Machine-learning estimates, not calculations

We ran estimated HSE06 on substitutional Mg on the Ga sublattice paired with a C interstitial in In0.5Ga0.5As, with In and Ga in alternate (001) planes (the real alloy is mostly random) and found that its equilibrium binding energy at mid-gap is 0.93 eV.
When a complex of a single Sc atom replacing Al and the Si-on-O substitution at nearest-neighbour separation in alpha-Al2O3 is calculated with surrogate HSE06 (remark: shallow levels aren't counted), the ε(+6/+4) above the valence band maximum is 1.48 eV.
When the nearest-neighbour configuration of Zn at a site normally held by Si and a single C atom replacing O in α-quartz SiO2 is calculated with ML-predicted HSE06 (remark: shallow levels aren't counted), the ε(0/-1) referenced to the valence band edge is 4.32 eV.
When a single Fe atom replacing Al and the O-on-N substitution on neighbouring sites in wurtzite AlN is calculated with ML-predicted HSE06 (remark: shallow levels aren't counted), the transition level above valence band (0/-2) is 5.42 eV.
When one Sn atom in place of a host Zn atom in the first coordination shell of Sc occupying one Zn site in InGaZnO4 in P2/m (an ordered alloy) is calculated with ML-HSE06, the complex binding energy with E_F at mid-gap is -0.56 eV.
We ran surrogate HSE06 on the Fe_Zr-V_Zr pair in monoclinic ZrO2 in P21/c and found that its energy lowering upon pairing, Fe_Zr(0) + v_Zr(0) → Fe_Zr–v_Zr(0) is 0.51 eV.
When interstitial Cu next to interstitial Na in monoclinic HfO2 is calculated with ML-HSE06, the binding energy associated with Cu_i(-1) + Na_i(+1) → Cu_i–Na_i(0) is 0.63 eV.
When Si at a site normally held by Ca paired with Ga on the Ca sublattice at nearest-neighbour distance in fluorite CaF2 is calculated with ML-HSE06 (remark: shallow levels aren't counted), the thermodynamic -1/-3 level above the valence band is 8.71 eV.
When F on C's site next to interstitial Ni in 4H-SiC is calculated with estimated HSE06, the binding energy (positive if they attract) (Fermi level at the conduction band's bottom) is 2.14 eV.
When a Zr_Ga substitution next to Zr in place of one Ga atom in β-Ga2O3 is calculated with ML-HSE06, the binding energy for Zr_Ga(+1) + Zr_Ga(+1) → Zr_Ga–Zr_Ga(+2) is -0.31 eV.
We ran estimated HSE06 on interstitial Fe next to interstitial Li in silicon and found that its pair binding energy for a Fermi level at the valence band's top is -0.25 eV.
We ran ML-predicted HSE06 on Si_Cd + V_Cd complex carrying total charge 0 in CdTe in F-43m (zinc-blende) and found that its hopping barrier for long-range diffusion is 1.97 eV.
When the Ge_Y-Zn_Y pair in C-type Y2O3 is calculated with surrogate HSE06 (remark: shallow levels aren't counted), the transition level above valence band (-2/-3) is 5.34 eV.
When boron at a lanthanum site next to an extra, interstitial potassium atom in A-La2O3 is calculated with estimated HSE06, the energy gain upon B_La(-2) + K_i(+1) → B_La–K_i(-1) is 1.05 eV.
We ran surrogate r2SCAN on the Cl_O–V_O complex with charge +3 in rock-salt MgO and found that its energy barrier for diffusion (excluding formation) is 2.4 eV.
When sodium at a carbon site next to a nitrogen interstitial in cubic diamond (C) is calculated with estimated HSE06 (remark: shallow levels aren't counted), the transition level above valence band (+2/+1) is 0.39 eV.